Neural-network predictions for possibly hypothetical materials

ML-r2SCAN+rVV10 run on Nb(110)/BeO(10−10) (remark: this method failed a lab check) finished: work of separation = 1.08 J/m2
ML-r2SCAN+rVV10 with HSE06 band edges run on NiSi2(110)/single-layer BiOI (remark: this method failed a lab check) finished: Schottky barrier Φ_n = -0.22 eV
ML-GW (G0W0 from r2SCAN) run on HoWO4I (space group P-1) (remark: 4f levels left out) finished: estimated VBM–CBM gap = 3.87 eV
ML-RPBE run on (001) Ag3InS3 surface (space group P2_1/c) finished: DFT (RPBE) adsorption energy for H* = 0.82 eV
ML-r2SCAN+rVV10 run on ZnGa2Se3S (space group P1), 300 K finished: isotopically pure lattice thermal conductivity = 10.1 W/(m·K)
ML-r2SCAN run on BaCN2 (space group Cmc2_1) finished: electronic contribution to the dielectric constant from r2SCAN = 3.34
ML-r2SCAN+rVV10 run on Sr5Bi2Se2S6 (space group P-3m1) finished: electron effective mass = 0.32 mₑ
ML-r2SCAN+rVV10 run on Sc3PbO (space group Cmcm) finished: shear modulus G = 54 GPa
ML-r2SCAN run on amorphous Ta0.38N0.38H0.24 (ρ = 2.492 g/cm³) (remark: a learned potential made the glass) finished: ε_s = 16.4
ML-PBEsol run on SrCoMnN2 (space group Cmcm) finished: intrinsic resistivity at 300 K = 66 uOhm cm
ML-r2SCAN run on (001) Ag3Rh2Sb2 surface (space group Pbcm) finished: surface energy γ = 0.87 J/m2
ML-r2SCAN run on SrY2GeN4 (space group Cmcm) finished: electronic contribution to the dielectric constant from r2SCAN = 6.33
ML-r2SCAN run on (114) MgBe3Se4 surface (space group P-4m2) finished: surface energy γ = 0.51 J/m2
ML-r2SCAN+rVV10 with HSE06 band edges run on monolayer WSe2 on NiSi2(110) (remark: this method failed a lab check) finished: Schottky barrier Φ_n = 1.22 eV
ML-r2SCAN+rVV10 with HSE06 band edges run on rhombohedral GeTe(11-20)/cubic AlP(111)A heterointerface finished: valence band offset ΔE_v (positive if lower in the substrate) = 1.40 eV
ML-r2SCAN run on FeNiBe2 (space group P4/mmm), (201) surface finished: surface energy γ = 2.70 J/m2
ML-r2SCAN run on LaIr2Al (space group P6_3/mmc), neutral Ir-site vacancy, Ir-rich chemical potentials finished: energy of formation = 1.46 eV
ML-r2SCAN run on Co6B4Sb3F2 (space group Pnnm) finished: ω_p = 2.58 eV
ML-r2SCAN+rVV10 with HSE06 band edges run on WMoSe2S2 (space group P-6m2), Re on W's site, in the growth that favours it most (remark: further charges may be stable) finished: formation energy ΔE_f with the Fermi level at the center of the bandgap = 0.50 eV
ML-r2SCAN+rVV10 with HSE06 band edges run on cubic MgSe(100)/rhombohedral NaHoS2(10-14) heterointerface (remark: 4f levels left out) finished: valence band offset ΔE_v (positive if lower in the substrate) = 0.63 eV
ML-HSE06 run on NbSF3 (space group P2_12_12_1) finished: ε_inf = 3.43
ML-HSE06 + SOC run on junction between Hg0.6875Cd0.0625Mg0.25S0.875Se0.125 and Ga0.625In0.375P grown on GaP(001) (remark: this method failed a lab check) finished: valence band offset ΔE_v (positive if lower in the second layer) = -0.34 eV
ML-r2SCAN+U run on SnSr2AsO6 (space group P1) finished: electron effective mass = 1.32 mₑ
ML-HSE06 run on amorphous Si0.51Al0.35La0.14O1.75 (remark: a learned potential made the glass) finished: estimated bandgap energy with band tails included = 5.63 eV